Surrogate-model predictions

P63/mmc Ru(10-10) on Fm-3m ThO2(111)
functional: ML-r²SCAN+rVV10
remark: this method failed a lab check: work of separation
interfacial work of separation: 1.6 J m⁻²

cubic Cs2PtCl6(100) grown on tetragonal Sr4As2O(001)
functional: ML-r²SCAN+rVV10
interfacial work of separation: 0.3 J m⁻²